Surrogate-model predictions

| compound | symmetry | system | theory | remark | result |
|---|---|---|---|---|---|
| diamond | - | complex of Be replacing a C atom and a Be atom occupying a C site | surrogate HSE06 | shallow levels aren't counted | CBM-referenced depth of ε(-1/-2) 2.08 eV |
| hexagonal La2O3 | - | C on La's site next to Hf on La's site | ML-HSE06 | shallow levels aren't counted | E_C − ε(-3/-4) 1.04 eV |
| zinc-blende ZnTe | - | nearest-neighbor pair of Zr replacing a Zn atom and a Cl_Te substitution | surrogate HSE06 | shallow levels aren't counted | energy of the +3/+1 transition below the conduction band bottom 1.52 eV |
| cubic Y2O3 | - | Mo on the Y sublattice in the first coordination shell of In at a site normally held by Y | ML-predicted HSE06 | shallow levels aren't counted | charge transition level (+3/+2) below the conduction band minimum 3.79 eV |
| α-quartz SiO2 | - | Al at a Si site next to an extra, interstitial Li atom | surrogate HSE06 | shallow levels aren't counted | CBM-referenced depth of ε(+1/0) 7.47 eV |
| h-BN | P63/mmc | B on N's site next to Ni on B's site | ML-HSE06 | shallow levels aren't counted | transition level below conduction band (-1/-2) 1.07 eV |
| crystalline InGaZnO4, with Ga and Zn ordered in rows | - | Ta-on-Zn substitution immediately neighbouring Sn occupying one In site | ML-HSE06 | shallow levels aren't counted | transition level below conduction band (+3/+2) 0.54 eV |
| 4H-SiC | - | C in place of one Si atom paired with Te substituting for Si | surrogate HSE06 | shallow levels aren't counted | distance of the +2/+1 level below the conduction band 1.18 eV |